Neither calculated nor measured, every value below is a machine-learned model's estimate of what the named method would find. Some random noise has been added.

The interfacial dopant segregation energy obtained with ML-DFT (r2SCAN) for interstitial H at the buried interface of Cr (bcc)-covered Si(001) (remark: an idealized interface) is -1.4 eV.
Applied to Pd<sub>i</sub>–Li<sub>i</sub> in diamond cubic Si, ML-hybrid DFT (HSE06) gives the association energy for neutral pair from neutral constituents (> 0 is attractive) as about 1.06 eV.
Modelling the C–Mo complex (C_i–Mo_Al) in alpha-alumina (R-3c, #167) with ML-hybrid DFT (HSE06), one finds that the binding energy E_b for neutral defects (positive means attraction) is about 3.0 eV.
Going by ML-hybrid DFT (HSE06), the binding energy of the complex (neutral pair from neutral constituents, positive = bound) for the nitrogen-phosphorus pair (NAs–PAs) in gallium monoarsenide should be about 0.4 eV.
Within ML-r²SCAN+rVV10, the relaxed separation work (lower of the values for leaving the impurity on the film or on the substrate) for the Ag(111)/TaN(001) (rock salt type) stack with N at 0.62 monolayer coverage between the layers (remark: this method has passed no lab check, and failed one on pairs that react) comes to 0.81 J/m².
Modelling a nickel–manganese defect pair (Ni<sub>Si</sub>–Mn<sub>i</sub>) in zinc-blende Si<sub>0.5</sub>Ge<sub>0.5</sub> (ordered arrangement of the alloy atoms) with ML-hybrid DFT (HSE06), one finds that the E<sub>bind</sub> (energy cost of separating the pair) for neutral pair from neutral constituents is about 1.7 eV.
